At the ML-r²SCAN level, NaInSi₄O₁₀ (No. 12) shows a hole Frohlich coupling of 8.0. According to ML-r²SCAN, Fr₃Al₆CuO₁₂ (No. 1) has a hole Frohlich coupling of 13.4. At the ML-r²SCAN level, Cd3HgS4 (Pmn21) shows a hole Frohlich coupling of 1.43. At the ML-r²SCAN level, Cu2BeSnS4 (I-42m) shows a hole Frohlich coupling of 0.37. According to ML-r²SCAN, BaIr2O4 (Pbcm) has a hole Frohlich coupling of 2.28. At the ML-r²SCAN level, SrAg₂GeSe₄ (No. 4) shows a hole Frohlich coupling of 1.26. At the ML-r²SCAN level, CsY(SeO₃)Cl₂ (No. 2) shows a hole Frohlich coupling of 14.3. At the ML-r2SCAN+rVV10 and r2SCAN level, NiPbF4 (Pm) shows a hole Frohlich coupling of 10.2. According to ML-r2SCAN+rVV10 and r2SCAN, NaPb2Br5 (P42/mnm) has a hole Frohlich coupling of 5.3. According to ML-r2SCAN+rVV10 and r2SCAN, Sr₆N₂Te₃ (No. 167) has a hole Frohlich coupling of 2.01. At the ML-r2SCAN+rVV10 and r2SCAN level, SrBa₈Sb₆ (No. 148) shows a hole Frohlich coupling of 1.14. At the ML-r²SCAN level, KVSe₂ (No. 5) shows a hole Frohlich coupling of 2.70. At the ML-r²SCAN level, Mg₅Al₆O₁₄ (No. 51) shows a hole Frohlich coupling of 6.6. According to ML-r²SCAN, PtSe2O5 (C2/c) has a hole Frohlich coupling of 2.81. At the ML-r²SCAN level, YGeBO₅ (No. 144) shows a hole Frohlich coupling of 7.5. According to ML-r²SCAN, Mg₂PdAs₂O₇ (No. 74) has a hole Frohlich coupling of 2.98. According to ML-r²SCAN, Mg₂P₂O₇ (dimagnesium diphosphate) (No. 12) has a hole Frohlich coupling of 6.5. At the ML-r2SCAN+rVV10 and r2SCAN level, Ba₂CuGaS₄ (No. 11) shows a hole Frohlich coupling of 2.77. According to ML-r2SCAN+rVV10 and r2SCAN, VPWO8 (P4mm) has a hole Frohlich coupling of 3.9. At the ML-r²SCAN level, MnCrS (No. 198) shows a hole Frohlich coupling of 0.73. According to ML-r2SCAN+rVV10 and r2SCAN, SrLaCuSe₂C (No. 63) has a hole Frohlich coupling of 1.99. According to ML-r²SCAN, Sn₃(PO₄)₂ (tin(II) orthophosphate) (No. 15) has a hole Frohlich coupling of 4.9. According to ML-r²SCAN, Cs2SrP2O7 (C2/c) has a hole Frohlich coupling of 14.1. At the ML-r²SCAN level, Ba₂Bi₂O₅ (No. 46) shows a hole Frohlich coupling of 2.22. According to ML-r²SCAN, Ca3U2S14 (R3) has a hole Frohlich coupling of 4.5. At the ML-r²SCAN level, LiOsWO₆ (No. 102) shows a hole Frohlich coupling of 2.47. According to ML-r2SCAN+rVV10 and r2SCAN, Cu₃VSeS₃ (No. 160) has a hole Frohlich coupling of 0.101. According to ML-r2SCAN+rVV10 and r2SCAN, Ag₂MnSnSe₄ (No. 121) has a hole Frohlich coupling of 0.51. According to ML-r2SCAN+rVV10 and r2SCAN, Zn₄BiS₄Cl₃ (No. 186) has a hole Frohlich coupling of 3.4. According to ML-r²SCAN, LaCu4Bi3S4F4 (P-4m2) has a hole Frohlich coupling of 2.17. According to ML-r²SCAN, HfTeSe (No. 62) has a hole Frohlich coupling of 0.65. At the ML-r2SCAN+rVV10 and r2SCAN level, SnBr₂ (tin dibromide) (No. 62) shows a hole Frohlich coupling of 4.9.